According to ML-DFT (r2SCAN), ScCoSi3 (No. 65) has an enthalpy of formation of -0.56 eV atom⁻¹.